Rough figures, taken from calculations and perturbed at random.

The value we adopt for the approximate r2SCAN+rVV10 with HSE06 band edges n-SBH of Au(111) deposited on BeO(11$\bar{2}$0) is about 6.0 eV.
Using approximate r2SCAN with hybrid band edges, we find that the ΔE$_{c}$ (barrier for electrons) for a-B$_{0.5}$Si$_{0.5}$O$_{0.7}$N$_{0.7}$ in contact with 4H-SiC (remark: a learned potential made the glass; this method failed a lab check: barrier for electrons) is about 2.92 eV.
The approximate r2SCAN+rVV10 with HSE06 band edges n-SBH for cubic ScSe(100) on a tetragonal BiOI(001) substrate (remark: this method failed a lab check: a barrier's change between two metals on one substrate) is -0.41 eV.
As for face-centered cubic Al(100) on a tetragonal TeO$_{2}$(100) substrate (remark: this method failed a lab check: a barrier's change between two metals on one substrate), the n-SBH with approximate r2SCAN+rVV10 with HSE06 band edges comes out at 1.93 eV.
Going by approximate r2SCAN+rVV10 with HSE06 band edges, the n-SBH for I4/mcm CoSn2(100) on Cmc21 SrBi2Ta2O9(110) (remark: this method failed a lab check: a barrier's change between two metals on one substrate) should be 0.71 eV.
Note on cubic LuMg(111) on a trirutile-type MgTa$_{2}$O$_{6}$(101) substrate (remark: this method failed a lab check: a barrier's change between two metals on one substrate): n-SBH with approximate r2SCAN+rVV10 with HSE06 band edges is about 0.57 eV.
The table lists the approximate r2SCAN+rVV10 with HSE06 band edges n-SBH for Pm-3m NdCd(110) on R-3m RbHoO2(10-14) (remark: this method failed a lab check: a barrier's change between two metals on one substrate; 4f levels left out) as 1.1 eV.
At the approximate r2SCAN with HSE06 band edges level, the n-SBH for 4H-SiC(0001) covered by YZn$_{3}$ (remark: this method failed its lab check) is 1.5 eV.
